Rough figures, taken from calculations and perturbed at random

- 4H-SiC (space group P63mc), O atom at an interstitial site beside a Be atom occupying a Si site: approximate HSE06 (remark: Be_Si–O_i can rearrange into a lower defect) transition level above valence band (-1/-2) 1.82 eV
- alpha-Al2O3 (space group R-3c), 1NN complex of a single H interstitial with O at an interstitial site: approximate HSE06 (remark: the host may rearrange around H_i–O_i(-3)) transition level above valence band (-1/-3) 6.44 eV
- sinoite (Si2N2O), complex of a missing N atom and a H atom at an interstitial site: approximate HSE06 (remark: v_N–H_i(+4) may not be converged; v_N–H_i can rearrange into a lower defect; at or just beyond a band edge in HSE06) location of ε(+4/+2) above the valence band edge -0.67 eV
- zinc-blende GaAs, vacancy left by a missing Ga atom and Se at a site normally held by As on neighbouring sites: approximate HSE06 location of ε(0/-1) above the valence band edge 0.42 eV
- hexagonal La2O3, one Zr atom in place of a host La atom paired with the N_O substitutional defect at nearest-neighbour distance: approximate HSE06 (remark: the host may rearrange around N_O–Zr_La(+6); N_O–Zr_La(+6) may not be converged; the host may rearrange around N_O–Zr_La(+5); N_O–Zr_La(+5) may not be converged) +6/+5 level, VBM-referenced 1.02 eV
- crystalline InGaZnO4, with Ga and Zn ordered in rows, interstitial F atom immediately neighbouring Li at a site normally held by Zn: approximate HSE06 (remark: Li_Zn–F_i(0) can rearrange into a lower defect; Li_Zn–F_i can rearrange into a lower defect) 0/-1 charge-state transition energy above the VBM 0.51 eV
- ZB InP, 1NN complex of Zn substituting for In with one C atom in place of a host P atom: approximate HSE06 transition level above valence band (-1/-2) 0.14 eV
- wurtzite GaN (space group P63mc), Si_Ga-N_i complex: approximate HSE06 E(+1/0) − E_VBM 1.08 eV